Surrogate-model predictions for possibly hypothetical materials (not calculations).

1. Fd-3m TiW(100) [bcc (100)] contact on F-43m zinc selenide (110): ML-r²SCAN+rVV10 with HSE06 band edges (remark: this method failed a lab check) Schottky barrier to the conduction band 0.6 eV
2. Im-3m vanadium(110) contact on Fd-3m carbon(111): ML-r²SCAN+rVV10 with HSE06 band edges (remark: this method failed a lab check) Schottky barrier to the conduction band 4.2 eV
3. I4/m Zr₅Te₄(100) contact on Cmce BaB₂Se₆(001): ML-r²SCAN+rVV10 with HSE06 band edges (remark: this method failed a lab check) Schottky barrier to the conduction band 0.9 eV
4. C2/m niobium diarsenide (10-1) contact on I-42d zinc tin arsenide (101): ML-r²SCAN+rVV10 with HSE06 band edges (remark: this method failed a lab check) Schottky barrier to the conduction band 0.4 eV
5. Fm-3m silver(111) contact on P-3m1 lanthanum oxyselenide (0001): ML-r²SCAN+rVV10 with HSE06 band edges (remark: this method failed a lab check) Schottky barrier to the conduction band 1.6 eV
6. Fm-3m hafnium nitride (100) contact on P6₃/mmc lithium peroxide (0001): ML-r²SCAN+rVV10 with HSE06 band edges (remark: this method failed a lab check) Schottky barrier to the conduction band 2.7 eV
7. Pm-3m ZrRh3(111) on F-43m CdS(110): ML-r²SCAN+rVV10 with HSE06 band edges (remark: this method failed a lab check) Schottky barrier to the conduction band 0.0 eV
8. P6₃/mmc rhenium(0001) contact on P-1 In₄Sn₃O₁₂(001): ML-r²SCAN+rVV10 with HSE06 band edges (remark: this method failed a lab check) Schottky barrier to the conduction band -0.4 eV
9. Fm-3m copper(111) contact on Fm-3m strontium oxide (100): ML-r²SCAN+rVV10 with HSE06 band edges (remark: this method failed a lab check) Schottky barrier to the conduction band 2.3 eV
10. I4/mmm tungsten disilicide (110) contact on Fd-3m silver molybdate (110): ML-r²SCAN+rVV10 with HSE06 band edges (remark: this method failed a lab check) Schottky barrier to the conduction band 1.7 eV
11. P6₃/mmc hafnium(10-11) contact on P2/c yttrium tantalate (010): ML-r²SCAN+rVV10 with HSE06 band edges (remark: this method failed a lab check) Schottky barrier to the conduction band 0.9 eV
12. Pm-3m TmMg(110) contact on P4₂/mnm platinum dioxide (110): ML-r²SCAN+rVV10 with HSE06 band edges (remark: this method failed a lab check; 4f levels left out) Schottky barrier to the conduction band 0.6 eV
13. Pm-3m LaPd₃(100) contact on F-43m ErAuSn(110): ML-r²SCAN+rVV10 with HSE06 band edges (remark: this method failed a lab check; 4f levels left out) Schottky barrier to the conduction band 0.3 eV
14. Im-3m tantalum(110) contact on Fm-3m potassium hexachloroplatinate (110): ML-r²SCAN+rVV10 with HSE06 band edges (remark: this method failed a lab check) Schottky barrier to the conduction band 0.4 eV
15. Pm-3m ruthenium aluminide (110) contact on P-3m1 Mg₃Nb₆O₁₁(11-20): ML-r²SCAN+rVV10 with HSE06 band edges (remark: this method failed a lab check) Schottky barrier to the conduction band 0.6 eV
16. R-3m PdCoO₂(01-15) contact on C2/m CuNbO₃(021): ML-r²SCAN+rVV10 with HSE06 band edges (remark: this method failed a lab check) Schottky barrier to the conduction band 0.8 eV
17. P4/mmm TiAlN₂(001) [rock salt (100)] contact on P4₁2₁2 MgAs₄(103): ML-r²SCAN+rVV10 with HSE06 band edges (remark: this method failed a lab check) Schottky barrier to the conduction band 0.7 eV
18. Pm-3m YbHg(100) on Pca21 ZrO2(110), fit 2: ML-r²SCAN+rVV10 with HSE06 band edges (remark: this method failed a lab check) Schottky barrier to the conduction band 0.8 eV
19. P4/mmm titanium aluminide (001) contact on C2/c bismuth dioxide (100): ML-r²SCAN+rVV10 with HSE06 band edges (remark: this method failed a lab check) Schottky barrier to the conduction band 0.4 eV
20. P6/mmm tantalum diboride (0001) contact on R-3c gallium fluoride (01-12): ML-r²SCAN+rVV10 with HSE06 band edges (remark: this method failed a lab check) Schottky barrier to the conduction band 1.3 eV
21. Pm-3m cobalt aluminide (110) contact on P6₃mc zinc oxide (10-10): ML-r²SCAN+rVV10 with HSE06 band edges (remark: this method failed a lab check) Schottky barrier to the conduction band 0.0 eV
22. P-6m2 MoP(10-11) on Pnma GdScO3(100): ML-r²SCAN+rVV10 with HSE06 band edges (remark: this method failed a lab check; 4f levels left out) Schottky barrier to the conduction band 2.6 eV
23. Cmcm YGe3(010) on Pmc21 AlGaN2(100) [wurtzite (11-20)]: ML-r²SCAN+rVV10 with HSE06 band edges (remark: this method failed a lab check) Schottky barrier to the conduction band 1.7 eV
24. P2₁/m Ta₂Se₃(10-1) contact on R3m potassium nitrate (11-20): ML-r²SCAN+rVV10 with HSE06 band edges (remark: this method failed a lab check) Schottky barrier to the conduction band 1.2 eV